Output of a DFT surrogate:

crystal & method & remark & ΔEf [eV/atom] \\
\hline
amorphous Si-Al-Ta-O (cation ratio Si:Al:Ta = 71:25:4) & ML-r2SCAN+rVV10 & a learned potential made the glass & -3.00 \\
amorphous Ta73Ti15Y12 oxide & ML-r2SCAN+rVV10 & a learned potential made the glass & -3.16 \\